{"formula": "Ta2Fe6Al", "sg": "C2/m, monoclinic", "xc": "ML-r2SCAN meta-GGA", "interband part of Im ε(ω) at a photon energy of 3 eV": 18.7}
{"formula": "Pt4AlSi", "sg": "P4/mmm, tetragonal", "xc": "ML-r2SCAN meta-GGA", "interband part of Im ε(ω) at a photon energy of 3 eV": 10.3}
{"formula": "Pt4InAl3", "sg": "Imm2", "xc": "ML-r2SCAN meta-GGA", "interband part of Im ε(ω) at a photon energy of 3 eV": 11.7}
{"formula": "NiZnPt", "sg": "P4/nmm, tetragonal", "xc": "ML-r2SCAN meta-GGA", "interband part of Im ε(ω) at a photon energy of 3 eV": 10.9}
{"formula": "La2BC2", "sg": "I4/mmm, tetragonal", "xc": "ML-r2SCAN meta-GGA", "interband part of Im ε(ω) at a photon energy of 3 eV": 5.04}
{"formula": "ordered HfSn2.75Si0.25", "sg": "Pmmm, orthorhombic", "xc": "ML-r2SCAN meta-GGA", "interband part of Im ε(ω) at a photon energy of 3 eV": 20.6}
{"formula": "Zr2Mn2Co3Cu4Pd2", "sg": "P-3m1", "xc": "ML-r2SCAN meta-GGA", "interband part of Im ε(ω) at a photon energy of 3 eV": 15.6}
{"formula": "CaPt2Si", "sg": "Pnma, orthorhombic", "xc": "ML-r2SCAN meta-GGA", "interband part of Im ε(ω) at a photon energy of 3 eV": 12.1}
{"formula": "Ba4MgMnGe14", "sg": "R-3m", "xc": "ML-r2SCAN meta-GGA", "interband part of Im ε(ω) at a photon energy of 3 eV": 18.2}
{"formula": "ScRuPtGa", "sg": "F-43m, cubic", "xc": "ML-r2SCAN meta-GGA", "interband part of Im ε(ω) at a photon energy of 3 eV": 14.5}
{"formula": "MoAm2O6", "sg": "P-3m1, trigonal", "xc": "ML-r2SCAN+U", "interband part of Im ε(ω) at a photon energy of 3 eV": 2.18}
{"formula": "Ca5RhAl4", "sg": "P4/mmm, tetragonal", "xc": "ML-r2SCAN meta-GGA", "interband part of Im ε(ω) at a photon energy of 3 eV": 8.1}
{"formula": "LaMg9Ag3", "sg": "C2/m, monoclinic", "xc": "ML-r2SCAN meta-GGA", "interband part of Im ε(ω) at a photon energy of 3 eV": 8.1}
{"formula": "InTi2NiRh2Al3", "sg": "Amm2, orthorhombic", "xc": "ML-r2SCAN meta-GGA", "interband part of Im ε(ω) at a photon energy of 3 eV": 16.8}
{"formula": "Sr2CaRh4Sn3", "sg": "P-4m2", "xc": "ML-r2SCAN meta-GGA", "interband part of Im ε(ω) at a photon energy of 3 eV": 9.3}
{"formula": "PtCoGa", "sg": "Imm2, orthorhombic", "xc": "ML-r2SCAN meta-GGA", "interband part of Im ε(ω) at a photon energy of 3 eV": 12.8}
{"formula": "YONi4Ga2", "sg": "P-6m2", "xc": "ML-r2SCAN meta-GGA", "interband part of Im ε(ω) at a photon energy of 3 eV": 8.6}
{"formula": "TaMo3Cr4", "sg": "Pmmm, orthorhombic", "xc": "ML-r2SCAN meta-GGA", "interband part of Im ε(ω) at a photon energy of 3 eV": 28.7}
{"formula": "DyAu2Zn", "sg": "Fm-3m, cubic", "xc": "ML-r2SCAN meta-GGA", "interband part of Im ε(ω) at a photon energy of 3 eV": 5.74}
{"formula": "MnPd8Sn2", "sg": "Immm, orthorhombic", "xc": "ML-r2SCAN meta-GGA", "interband part of Im ε(ω) at a photon energy of 3 eV": 10.9}
{"formula": "TaMo4C", "sg": "P213, cubic", "xc": "ML-r2SCAN meta-GGA", "interband part of Im ε(ω) at a photon energy of 3 eV": 23.5}
{"formula": "WCrIr6", "sg": "P4/mmm, tetragonal", "xc": "ML-r2SCAN meta-GGA", "interband part of Im ε(ω) at a photon energy of 3 eV": 31.7}
{"formula": "Co4InGe", "sg": "Pmc21, orthorhombic", "xc": "ML-r2SCAN meta-GGA", "interband part of Im ε(ω) at a photon energy of 3 eV": 11.3}
{"formula": "YSnTe", "sg": "P4/nmm, tetragonal", "xc": "ML-r2SCAN+rVV10", "interband part of Im ε(ω) at a photon energy of 3 eV": 10.5}
{"formula": "CaSb2Au3", "sg": "P6/mmm", "xc": "ML-r2SCAN meta-GGA", "interband part of Im ε(ω) at a photon energy of 3 eV": 12.6}
{"formula": "Ca2AlAs2", "sg": "I4/mmm", "xc": "ML-r2SCAN meta-GGA", "interband part of Im ε(ω) at a photon energy of 3 eV": 9.2}
{"formula": "ordered Ta2.2Nb0.8Zn4", "sg": "Immm, orthorhombic", "xc": "ML-r2SCAN meta-GGA", "interband part of Im ε(ω) at a photon energy of 3 eV": 15.3}
{"formula": "YSc2CuAl3Si2", "sg": "Amm2, orthorhombic", "xc": "ML-r2SCAN meta-GGA", "interband part of Im ε(ω) at a photon energy of 3 eV": 17.4}
{"formula": "In12Se2S3N6O", "sg": "C2/m, monoclinic", "xc": "ML-r2SCAN meta-GGA", "interband part of Im ε(ω) at a photon energy of 3 eV": 7.41}
{"formula": "Mg3In3BiSbIr4", "sg": "R3, rhombohedral", "xc": "ML-r2SCAN meta-GGA", "interband part of Im ε(ω) at a photon energy of 3 eV": 13.8}
{"formula": "Mn2InSb6Pt22", "sg": "Cmmm, orthorhombic", "xc": "ML-r2SCAN meta-GGA", "interband part of Im ε(ω) at a photon energy of 3 eV": 18.3}
{"formula": "SrZr3", "sg": "R-3m, rhombohedral", "xc": "ML-r2SCAN meta-GGA", "interband part of Im ε(ω) at a photon energy of 3 eV": 12.1}